Co₈₄P₁₀B₆ metallic glass; ML-r²SCAN (remark: a learned potential made the glass); density: 8.36 g/cm³
monoclinic CaYRu₂Si₄ in Pm, monoclinic; ML-r²SCAN; shear modulus: 62 GPa
PrSF(001)/barium trisulfide (100) junction; ML-r²SCAN+rVV10 (remark: this method failed a lab check); work of separation: 0.63 J/m²
tantalum carbide (100) contact to 1L-WS₂; ML-r²SCAN+rVV10; unrelaxed work of separation: 0.65 J/m²
Ca3GaN3 in P21/c, interstitial Al, in the growth that favours it most; ML-r²SCAN with HSE06 band edges (remark: further charges may be stable); formation energy with Fermi level in mid gap: 3.97 eV
SrMg₂As₂(0001)/zirconium nitride (100) junction; ML-r²SCAN+rVV10 (remark: this method failed a lab check); work of separation: 1.18 J/m²
amorphous La0.8Ga0.2O1.5 on 4H-SiC; ML-r²SCAN with hybrid band edges (remark: a learned potential made the glass; this method failed a lab check); electron barrier: 0.21 eV
Bi solute in Mo at 800 K; ML-r²SCAN; free energy of segregation to grain boundaries: -1.61 eV
bismuth orthosilicate (110) covered by nickel monoaluminide (110); ML-r²SCAN+rVV10 with HSE06 band edges (remark: this method failed a lab check); electron barrier: 2.07 eV
monoclinic ZrTa₂B₃ in C2/m, monoclinic; ML-r²SCAN; shear modulus: 198 GPa
YCu₂ on top of diamond(111); ML-r²SCAN with HSE06 band edges (remark: this method failed a lab check); electron barrier: 4.09 eV
amorphous 41.4Nb₂O₅–43.8SnO₂–9.4Ga₂O₃–5.5Al₂O₃ (mol%); ML-r²SCAN+rVV10 (remark: a learned potential made the glass); Young's modulus: 91 GPa
tetragonal Ca₄Cd₃Te(114) surface in I4/mmm, tetragonal; ML-r²SCAN; surface energy: 0.61 J/m²
orthorhombic Sc₂Mn₂Se₅ in Ima2, orthorhombic; ML-r²SCAN+rVV10; hole mass: 0.83 m_e
a-Si₀.₃₈Mg₀.₃₆B₀.₂₆O₀.₆₉₃N₀.₅₄₅; ML-r²SCAN+rVV10 (remark: a learned potential made the glass); density: 2.66 g/cm³
tetragonal Y₂Pt₃ZnAl₄ in P4̄m2, tetragonal; ML-r²SCAN; plasma frequency: 4.92 eV